ML estimates (not simulated directly):

Task: estimate the ML-r²SCAN+rVV10 result for Ca3In2N4 (C2/c).
Answer: distance to the next valence band 0.153 eV

Q: What does ML-r²SCAN+rVV10 give for CdH2SF2 (Cmc21, orthorhombic)?
A: The distance to the next valence band is 0.076 eV.

Task: estimate the ML-r²SCAN+rVV10 result for CsAg2Br3 (Immm, orthorhombic).
Answer: distance to the next valence band 0.205 eV

Q: What does ML-r²SCAN+rVV10 give for Tl2Pb2Cl5F (Amm2, orthorhombic)?
A: The distance to the next valence band is 0.386 eV.

Q: What does ML-DFT-r2SCAN give for Cs2KPuAlH9 (C2/m, monoclinic)?
A: The distance to the next valence band is 0.060 eV.

Task: estimate the ML-r²SCAN+rVV10 result for Sn5H6AgClW4O6 (P-1, triclinic).
Answer: distance to the next valence band 0.250 eV

Task: estimate the ML-r²SCAN+rVV10 result for Cd4BeSe5 (I-4, tetragonal).
Answer: distance to the next valence band 0.002 eV

Q: What does ML-r²SCAN+rVV10 give for KMg4Bi2Sb (P4/mmm, tetragonal)?
A: The distance to the next valence band is 0.010 eV.